Machine-learning estimates, not calculations

We ran estimated HSE06 on a Fe_Ga substitution next to substitutional Ta on the Ga sublattice in beta-Ga2O3 (C2/m) (remark: shallow levels aren't counted) and found that its +2/+1 level relative to the VBM is 2.85 eV.
When interstitial H next to interstitial N in C (Fd-3m) is calculated with estimated HSE06 (remark: shallow levels aren't counted), the 0/-1 charge-state transition energy above the VBM is 4.67 eV.
When the first-neighbour pair formed by Zr at a site normally held by Al and P substituting for Al in α-Al2O3 is calculated with estimated HSE06 (remark: shallow levels aren't counted), the +1/-1 level relative to the VBM is 5.58 eV.
When a missing In atom paired with an O interstitial in bixbyite In2O3 is calculated with surrogate HSE06 (remark: shallow levels aren't counted), the transition level above valence band (+2/+1) is 0.67 eV.
When a nearest-neighbor pair of Ga at a Si site and Be on the Si site in alpha-quartz SiO2 (P3221) is calculated with ML-predicted HSE06 (remark: shallow levels aren't counted), the ε(-1/-2) referenced to the valence band edge is 3.21 eV.
When the C_Al-Fe_Al complex in wurtzite AlN is calculated with ML-predicted HSE06 (remark: shallow levels aren't counted), the transition level for -1/-2 relative to the VBM is 4.42 eV.
When N on Si's site next to interstitial K in diamond cubic Si (Fd-3m) is calculated with surrogate HSE06 (remark: shallow levels aren't counted), the E(+1/0) − E_VBM is 0.14 eV.
We ran ML-estimated HSE on interstitial vanadium neighboring Fe incorporated on the Sn sublattice in cassiterite (SnO$_2$) (remark: shallow levels aren't counted) and found that its (+2/+3) CTL above the VBM is 1.93 eV.
When a complex of a Ba_W substitution and molybdenum on the tungsten site in bulk 2H-WS2 is calculated with ML-predicted HSE06 (remark: shallow levels aren't counted), the -1/-2 level, VBM-referenced is 0.84 eV.
When a single Al atom replacing Sn and the Y-on-Sn substitution on neighbouring sites in litharge-type SnO is calculated with ML-estimated HSE06 (remark: shallow levels aren't counted), the transition level above valence band (+1/0) is 0.08 eV.
We ran ML-HSE06 on I replacing an O atom paired with a vacant O site in monoclinic HfO2 (remark: shallow levels aren't counted) and found that its E(+1/-1) − E_VBM is 4.87 eV.
We ran ML-estimated HSE06 on Cl on Si's site next to a vacancy of Si in 4H-SiC (remark: shallow levels aren't counted) and found that its transition level above valence band (-1/-2) is 2.57 eV.
When a single I atom replacing O adjacent to the Mn_Sc substitutional defect in bixbyite Sc2O3 is calculated with estimated HSE06 (remark: shallow levels aren't counted), the ε(+3/+2) − E_V is 0.45 eV.
We ran ML-HSE06 on C on the O sublattice immediately neighbouring F occupying one O site in hexagonal La2O3 (remark: shallow levels aren't counted) and found that its (+1/0) level measured from the valence band maximum is 2.98 eV.
When a nearest-neighbor pair of Sc on the Zn site and Li in place of one Zn atom in InGaZnO4 (P2/m) (an ordered alloy) is calculated with ML-predicted HSE06 (remark: shallow levels aren't counted), the +1/0 charge-state transition energy above the VBM is 0.23 eV.
We ran surrogate HSE06 on the nearest-neighbour configuration of Mn at a site normally held by Si and substitutional Y on the Hf site in hafnon, HfSiO4 (remark: shallow levels aren't counted) and found that its transition level for 0/-1 relative to the VBM is 2.19 eV.
We ran ML-predicted HSE06 on Ga on Zr's site next to Na on Zr's site in monoclinic ZrO2 (remark: shallow levels aren't counted) and found that its transition level for -1/-2 relative to the VBM is 1.13 eV.
We ran ML-predicted HSE06 on the nearest-neighbour pair of Cr at an interstitial site and the Ga-on-P substitution in zinc-blende InP (F-43m) (remark: shallow levels aren't counted) and found that its thermodynamic charge transition level (+2/+1) from the valence band is 0.27 eV.
We ran ML-estimated HSE06 on the Be-on-Zr substitution in the first coordination shell of one Ti atom in place of a host Hf atom in HfZrO4 (Pc) (an ordered alloy) (remark: shallow levels aren't counted) and found that its location of ε(-3/-4) above the valence band edge is 5.35 eV.
When the nearest-neighbour configuration of Ga occupying one O site and substitutional Ti on the Ge site in quartz-type GeO2 is calculated with ML-estimated HSE06 (remark: shallow levels aren't counted), the transition level above valence band (+1/0) is 3.34 eV.
When a nearest-neighbor pair of interstitial N and Si replacing a Be atom in wurtzite BeO is calculated with ML-predicted HSE06 (remark: shallow levels aren't counted), the energy of the +1/-1 transition above the valence band top is 6.35 eV.
When In in place of one Ge atom next to a Be interstitial in diamond-cubic Ge (Fd-3m) is calculated with estimated HSE06 (remark: shallow levels aren't counted), the energy of the +1/-1 transition above the valence band top is 0.69 eV.
We ran estimated HSE06 on Fe at a site normally held by Si adjacent to the Be-on-Si substitution in β-Si3N4 (remark: shallow levels aren't counted) and found that its -3/-4 level, VBM-referenced is 4.94 eV.
When a single C atom replacing Ga in the first coordination shell of an interstitial Co atom in zinc-blende GaAs (F-43m) is calculated with ML-estimated HSE06 (remark: shallow levels aren't counted), the +2/0 thermodynamic level (from VBM) is 0.69 eV.
We ran ML-estimated HSE06 on a complex of Ag at a site normally held by Zn and interstitial Li at nearest-neighbour separation in zinc-blende ZnS (remark: shallow levels aren't counted) and found that its thermodynamic +1/0 level above the valence band is 0.15 eV.
When the Cl-on-As substitution next to an extra Ni atom between lattice sites in c-BAs is calculated with ML-estimated HSE06 (remark: shallow levels aren't counted), the transition level above valence band (+1/0) is 1.11 eV.
When a nearest-neighbor pair of silicon at a tungsten site and carbon on the tungsten site in 2H-WSe2 (P63/mmc) is calculated with surrogate HSE06 (remark: shallow levels aren't counted), the thermodynamic -1/-2 level above the valence band is 0.73 eV.
We ran ML-estimated HSE06 on a complex of silver in place of one gallium atom and phosphorus at a nitrogen site in wurtzite GaN (remark: shallow levels aren't counted) and found that its transition level for 0/-1 relative to the VBM is 1.3 eV.